# ML estimates for known or invented materials

crystal & theory & φ$_{Bn}$ [eV] \\
\hline
TiN(001) on YAlO3(100) (orthorhombic perovskite structure) & ML-r²SCAN+rVV10 with HSE06 band edges & 2.50 \\
interface between Pd(001) and baddeleyite-type HfO$_2$(111) & ML-r²SCAN+rVV10 with HSE06 band edges & 2.40 \\
interface between Os(0001) and SrO-terminated SrTiO$_3$(001) & ML-r²SCAN+rVV10 with HSE06 band edges & 1.75 \\
Au(001) on TiO2-ended SrTiO3(001) (cubic perovskite structure) & ML-r²SCAN+rVV10 with HSE06 band edges & 0.68 \\
Tl(0001) on Ca-ended CaZrO3(010) (orthorhombic perovskite structure) & ML-r²SCAN+rVV10 with HSE06 band edges & 2.17 \\
interface between CuAu(101) and Bi$_2$O$_3$($\bar{1}$01) & ML-r²SCAN+rVV10 with HSE06 band edges & 1.65 \\
interface between Ni(111) and MgO(110) & ML-r²SCAN+rVV10 with HSE06 band edges & 3.17 \\
interface between Hf(0001) and Hf-terminated SrHfO$_3$(010) & ML-r²SCAN+rVV10 with HSE06 band edges & 1.53 \\
Ba(110) on MgF2(101) (rutile structure) & ML-r²SCAN+rVV10 with HSE06 band edges & 1.38 \\
interface between Ni(111) and ScPO$_4$(100) & ML-r²SCAN+rVV10 with HSE06 band edges & 2.25 \\
interface between Nb(110) and Ta$_2$O$_5$(110) & ML-r²SCAN+rVV10 with HSE06 band edges & 0.73 \\
interface between Al(001) and LaAlO$_3$(10$\bar{1}$0) & ML-r²SCAN+rVV10 with HSE06 band edges & 1.31 \\